Learned estimates of DFT results for possibly hypothetical materials.

NpCeAsO (P21), (102) surface plane; ML-DFT-r2SCAN; specific surface energy: 0.88 J m⁻²
BiLu15O16Se8 (Cm), (130) surface plane; ML-DFT-r2SCAN; specific surface energy: 0.81 J m⁻²